Machine-learning estimates, not calculations

crystal; method; remark; work of separation W_sep [J m-2]
Im-3m W(100) on I4/mmm TiAl3(001); estimated r2SCAN+rVV10; -; 4.9
cubic PtSn2(110)/δ-NbN(100) interface; estimated r2SCAN+rVV10; -; 1.4
C15 ZrW2(110)/rutile IrO2(100) interface; estimated r2SCAN+rVV10; -; 5.9
L10 NbIr(100)/trigonal HfTe2(0001) interface; estimated r2SCAN+rVV10; -; 1.6
L12 NbRh3(100)/B2 TbMg(110) interface; estimated r2SCAN+rVV10; -; 4
1T-PdTe2(0001)/tetragonal MoO2(100) interface; estimated r2SCAN+rVV10; -; 0.4
Cmcm Pd3Te2(010) on I4/mcm Cr5B3(001); estimated r2SCAN+rVV10; -; 3.8
Au(111)/LiF(001) (rock salt type) interface; estimated r2SCAN+rVV10; this method failed a lab check: a work of adhesion's change between two substrates; 0.4
Im-3m Li(111) on P-6m2 MoC(11-20); estimated r2SCAN+rVV10; -; 2.6
SiO2(110) (I-42d)/rhombohedral Cs2O(0001) interface; estimated r2SCAN+rVV10; -; 0.5
Pm-3m LaPd3(100) on Pa-3 PdSb2(100); estimated r2SCAN+rVV10; -; 2.4
tetragonal TiAl(101)/α-Ga(001) interface; estimated r2SCAN+rVV10; -; 2.6